# Values estimated by a neural network for real and hypothetical materials (not first-principles results)

| crystal | space group | functional | bulk elastic modulus [GPa] |
|---|---|---|---|
| SrFeRhAs2 | I-4m2 | ML-DFT (r2SCAN) | 68 |
| La₂Ti₃PdAs₄ | P4̄m2 | ML-DFT (r2SCAN) | 101 |